{"compound": "interface of Ge with InP (substrate: GaAs0.3125P0.6875(001))", "method": "ML-HSE06 + spin-orbit coupling", "remark": "this method failed a lab check", "valence band offset ΔE_v (positive if lower in InP) [eV]": 0.85}